Properties predicted by machine learning for real and hypothetical materials (not calculations):

Crystal; Space group; Theory; Average electron effective mass [m0]
InSn₂AgCl₈; P2/m; ML-r²SCAN+rVV10; 0.9